These calculated values have been blurred a little, so none is exact.

Approximate HSE06+SOC predicts the valence band offset of GaP with respect to Al0.8125Ga0.1875As0.25P0.75 for GaP/Al0.8125Ga0.1875As0.25P0.75 on GaP(001) to be 0.44 eV.
Note that the approximate HSE06+SOC valence band offset of Cd0.625Mg0.375Te with respect to Cd0.125Mg0.875Te for the CdxMg1−xTe (x = 0.625)–CdxMg1−xTe (x = 0.125) heterointerface, strained to CdTe (001) is 0.08 eV.
Within the approximate HSE06+SOC approximation, the valence band offset of AlAs0.1875P0.25Sb0.5625 with respect to In0.9375Al0.0625P for the AlAs0.1875P0.25Sb0.5625–InxAl1−xP (x = 0.9375) heterointerface, strained to InP (001) takes the value about 0.40 eV.
The approximate dielectric-dependent hybrid+SOC value of the valence band offset of KNbO3 with respect to SrHfO3 for the KNbO3–SrHfO3 heterointerface, strained to KNbO3 (001) is 0.31 eV.
Next is the InAs–AlxGa1−xSb (x = 0.25) heterointerface, strained to InAs (001), where approximate HSE06+SOC puts the valence band offset of InAs with respect to Al0.25Ga0.75Sb at about -0.64 eV.
Modelling the MgS1−xTex (x = 0.4375)–CdSe heterointerface, strained to ZnTe (001) with approximate HSE06+SOC, one finds that the valence band offset of MgS0.5625Te0.4375 with respect to CdSe is about -0.09 eV.
This section concerns the InP–In0.3125Al0.6875P0.5625Sb0.4375 heterointerface, strained to InP (001), whose valence band offset of InP with respect to In0.3125Al0.6875P0.5625Sb0.4375 in approximate HSE06+SOC is about -0.5 eV.
Approximate HSE06+SOC valence band offset of Al0.4375Ga0.5625As0.4375P0.5625 with respect to AlAs0.6875P0.3125 for the Al0.4375Ga0.5625As0.4375P0.5625–AlAs1−xPx (x = 0.3125) heterointerface, strained to In0.1875Al0.8125P (001): 0.11 eV.
The valence band offset of In0.1875Ga0.8125As0.5Sb0.5 with respect to Al0.875Ga0.125As0.5Sb0.5 obtained with approximate HSE06+SOC for the In0.1875Ga0.8125As0.5Sb0.5–Al0.875Ga0.125As0.5Sb0.5 heterointerface, strained to InP (110) is about 0.4 eV.
Here the valence band offset of MgTe with respect to Hg0.5625Cd0.1875Mg0.25Te for the MgTe–Hg0.5625Cd0.1875Mg0.25Te heterointerface, strained to CdTe (001) is given by approximate HSE06+SOC as about -0.77 eV.
Entry for the GaSb–InAs heterointerface, strained to In0.0625Al0.9375Sb (001): approximate HSE06+SOC valence band offset of GaSb with respect to InAs = about 0.68 eV.
Note that the approximate HSE06+SOC valence band offset of Al0.6875Ga0.3125As0.4375Sb0.5625 with respect to In0.25Al0.75As for the Al0.6875Ga0.3125As0.4375Sb0.5625–InxAl1−xAs (x = 0.25) heterointerface, strained to InP (001) is about 0.60 eV.
The approximate dielectric-dependent hybrid+SOC data give the valence band offset of LaAl0.25Sc0.75O3 with respect to CaZrO3 for the LaAlxSc1−xO3 (x = 0.25)–CaZrO3 heterointerface, strained to CaZrO3 (001) as 0.45 eV.
